Estimates for ideal, clean interfaces

At the surrogate r²SCAN+rVV10 level, R-3m CuInO2(01-12) on Pnma TcP3(100) shows a work of separation of 1.4 J/m². According to surrogate r²SCAN+rVV10, Cu3Au(110) (Pm-3m) with a LuPd(100) (Pm-3m) overlayer has a work of separation of 3.5 J/m². At the surrogate r²SCAN+rVV10 level, MgBr2(0001) (P-3m1) with a Cu2CdSiSe4(010) (Pmn21) overlayer shows a work of separation of 0.2 J/m². According to surrogate r²SCAN+rVV10, Li2CeP2(0001) (P-3m1) with a La(0001) (P63/mmc) overlayer (remark: this method failed a lab check: work of separation) has a work of separation of 1.6 J/m². At the surrogate r²SCAN+rVV10 level, the X1 oxyorthosilicate-type La2SiO5(100)–K(110) interface (remark: this method failed a lab check: a work of adhesion's change between two substrates) shows a work of separation of 0.6 J/m². According to surrogate r²SCAN+rVV10, C2/m Ni3Sn4(001) on P6/mmm YCo5(10-10) has a work of separation of 3.1 J/m². According to surrogate r²SCAN+rVV10, Pb2ZrTiO6(100) (I4mm) [perovskite (110)] with a NaCl(100) (Fm-3m) overlayer has a work of separation of 0.6 J/m². According to surrogate r²SCAN+rVV10, CaSnO3(10-14) (R-3) with a Ru(10-10) (P63/mmc) overlayer (remark: this method failed a lab check: work of separation) has a work of separation of 2 J/m². According to surrogate r²SCAN+rVV10, AgGaTe2(110) (I-42d) with a Sn(110) (I41/amd) overlayer (remark: this method failed a lab check: work of separation) has a work of separation of 0.7 J/m². According to surrogate r²SCAN+rVV10, Li2S(111) (Fm-3m) with a Ta2Te3(20-1) (C2/m) overlayer (remark: this method failed a lab check: work of separation) has a work of separation of 0.3 J/m². According to surrogate r²SCAN+rVV10, the N-terminated antiperovskite-type Ti3AlN(001)–Sn(100) interface (remark: this method has passed no lab check, and failed one on pairs that react) has a work of separation of 2 J/m². At the surrogate r²SCAN+rVV10 level, Cs2O(0001) (R-3m) with a ScS(100) (Fm-3m) overlayer (remark: this method failed a lab check: work of separation) shows a work of separation of 0.3 J/m². At the surrogate r²SCAN+rVV10 level, Cmc21 WP2(010) on P212121 ZnO2H2(001) (remark: this method failed a lab check: work of separation) shows a work of separation of 1.2 J/m². According to surrogate r²SCAN+rVV10, Pa-3 PtAs2(100) on Fm-3m NaBr(100) has a work of separation of 0.3 J/m². At the surrogate r²SCAN+rVV10 level, BeF2(10-11) (P3121) with a LaSe(100) (Fm-3m) overlayer (remark: this method failed a lab check: work of separation) shows a work of separation of 1 J/m². According to surrogate r²SCAN+rVV10, BiVO4(010) (C2/c) with a CaNb2O6(010) (Pbcn) overlayer has a work of separation of 1.6 J/m².